Estimated by a model fitted to DFT

At the ML-estimated HSE level, the Be_Al-Ta_Al complex in wurtzite AlN shows a binding energy of the complex (Fermi level at the valence band maximum, energy cost of separating the pair) of 0.22 eV.
At the ML-predicted r²SCAN level, Cr hopping between interstitial positions in wurtzite GaN (q = +1) shows a migration barrier of 1.42 eV.
At the ML-estimated HSE level, the Sn_Si-Te_O complex in low quartz (O₂Si) shows a binding energy of the complex (Sn_Si⁻¹ + Te_O⁰ → (Sn_Si-Te_O)⁻¹, energy cost of separating the pair) of 0.93 eV.
According to estimated HSE, the Zn_Ge-V_Ge complex in rutile GeO₂ has a binding energy of the complex (Zn_Ge⁻² + V_Ge⁻⁴ → (Zn_Ge-V_Ge)⁻⁶, energy cost of separating the pair) of -2.18 eV.
According to estimated HSE, the Mg_Zr-V_Zr complex in monoclinic O₂Zr has a binding energy of the complex (neutral pair from neutral constituents, energy cost of separating the pair) of 1.14 eV.
At the ML-predicted HSE level, the Ag_Sc-Zn_Sc complex in cubic O₃Sc₂ [Ia3̄, no. 206] shows a binding energy of the complex (Ag_Sc⁻¹ + Zn_Sc⁻¹ → (Ag_Sc-Zn_Sc)⁻², energy cost of separating the pair) of 0.17 eV.
At the ML-r²SCAN level, diffusion of the Mn_Si-V_Si complex in fluorite-type CoSi₂ shows a migration barrier of 1.92 eV.
At the estimated HSE level, Te on O's site next to interstitial Co in monoclinic HfO2 [P21/c] (remark: shallow levels aren't counted) shows a (0/-1) level relative to the valence band maximum of 4.85 eV.
According to ML-HSE, the I_As-P_As complex in ZB AsGa has a binding energy of the complex (Fermi level at the conduction band minimum, energy cost of separating the pair) of 0.11 eV.
At the surrogate HSE level, the N_Si-Sn_Si complex in β-N₄Si₃ shows a binding energy of the complex (N_Si⁺¹ + Sn_Si⁰ → (N_Si-Sn_Si)⁺¹, energy cost of separating the pair) of 0.53 eV.
At the estimated HSE level, the Clᵢ-Mnᵢ complex in diamond-cubic Ge shows a binding energy of the complex (Clᵢ⁰ + Mnᵢ⁰ → (Clᵢ-Mnᵢ)⁰, energy cost of separating the pair) of 1.02 eV.
At the ML-estimated HSE level, the Sn_Zn-Fᵢ complex in GaInO₄Zn [P2/m, no. 10] (ordered arrangement of the alloy atoms) shows a binding energy of the complex (Fermi level at the conduction band minimum, energy cost of separating the pair) of 0.98 eV.